Surrogate-model predictions

Formula  Space group  System  Method  Result
ZnS  -  Co interstitial in the +1 charge state, zinc-blende  ML-HSE06  migration energy 0.54 eV
GaN  P63mc  I substituting N and migrating via a N vacancy, q = +1, wurtzite  surrogate r2SCAN  rate-limiting migration barrier 4.52 eV
Ge  Fd-3m  Ga_int in charge state 0, diamond-cubic  estimated r2SCAN  diffusion barrier 0.86 eV
CdTe  -  F on the Te site paired with a Te vacancy in charge state +1, zinc-blende  surrogate HSE06  migration barrier 1.67 eV
LiTaO3  -  Fe_int with charge +3, rhombohedral  ML-estimated HSE06  diffusion barrier 1.96 eV
CaF2  Fm-3m  Te migration by the vacancy mechanism, fluorite-type, on F's site, paired with a vacancy of F, charge 0  surrogate HSE06  energy barrier for diffusion (excluding formation) 2.41 eV
rock-salt TiC  -  Ti-site In with an adjacent Ti vacancy  surrogate r2SCAN  migration barrier 5.39 eV
orthorhombic Si2N2O  -  0 state of vacancy-mediated S_N (V_N partner)  surrogate HSE06  migration barrier 4.89 eV
GaP  -  mobile interstitial Ta [+1], zinc-blende  ML-estimated r2SCAN  rate-limiting migration barrier 1.57 eV
rhombohedral LaAlO3  -  interstitial Pd atoms in charge state 0  ML-r2SCAN  activation energy for migration 1.15 eV
Al2O3  C2/m  Fe on Al moving with a neighbouring V_Al [-4], θ-phase  surrogate r2SCAN  migration energy 2.34 eV
Al  Fm-3m  Lu migration by the vacancy mechanism, fcc, on Al's site, paired with a vacancy of Al  ML-estimated r2SCAN  kinetic barrier to long-range diffusion 1.37 eV
hexagonal La2O3  -  +3 state of Y on interstitial sites  ML-estimated r2SCAN  migration barrier 1.67 eV
Ga2O3  -  N(i) with charge -3, β-phase  ML-r2SCAN  migration barrier 1.47 eV
rutile SnO2  -  +3 state of Cu_i  ML-estimated r2SCAN  migration barrier 0.49 eV
SiC  F-43m  Ti on interstitial sites with charge +1, 3C  estimated HSE06  migration enthalpy 2.55 eV
Si  Fd-3m  B_Si–V_Si complex in the -2 charge state, diamond-cubic  ML-predicted HSE06  migration enthalpy 2.3 eV
GaSb  -  W_int [0], zinc-blende  ML-predicted HSE06  energy barrier for diffusion (excluding formation) 1.15 eV
HfO2  P21/c  As substituting O and migrating via a O vacancy [-1], monoclinic  surrogate HSE06  activation energy for migration 3.35 eV
C  Fd-3m  Cr in interstitial configuration carrying total charge +2, diamond-cubic  surrogate r2SCAN  long-range migration barrier 2.44 eV
zinc-blende ZnSe  -  Ru in interstitial configuration [0]  ML-r2SCAN  migration barrier 0.89 eV
ZnTe  -  Y_Zn-V_Zn pair with charge -1, zinc-blende  estimated r2SCAN  migration barrier 1.48 eV
InP  -  mobile interstitial Ru carrying total charge 0, zinc-blende  ML-estimated r2SCAN  rate-limiting migration barrier 0.93 eV
zinc-blende BAs  -  Ta interstitial in the +4 charge state  surrogate r2SCAN  migration enthalpy 2.69 eV